Estimates from a network trained on simulations for real and hypothetical materials (not calculations):

With ML-r2SCAN+rVV10, we obtain for cubic ScS(100) with a hexagonal C(0001) overlayer a work function of C minus that of ScS of 1.60 eV.
Calculations on ordered Ta0.25Nb0.75VO5 [#6] with ML-r2SCAN yield a non-SOC r2SCAN band gap of 2.32 eV.
Calculations on Ag2Se [#164] with ML-r2SCAN yield a ρλ figure of merit along the worst transport axis of 184 ×10⁻¹⁶ Ω m².
Calculations on Zn3PtAg2 [#65] with ML-r2SCAN yield a ρλ of 9.7 ×10⁻¹⁶ Ω m².
With ML-r2SCAN+U, we obtain for NaCeCr2O8 [#12] a Js of 0.072 T.
With ML-r2SCAN+rVV10, we obtain for K14Np7BeCu14S29 [#12] a valence-band separation Ev1 − Ev2 within the VBM spin channel of 0.013 eV.
With ML-r2SCAN, we obtain for TaTi2Nb14V16Ir [#71] a R at λ = 550 nm of 56.0 %.
Calculations on TeMo7Ge4Si12 [#187] with ML-r2SCAN yield a Young's modulus E of 301 GPa.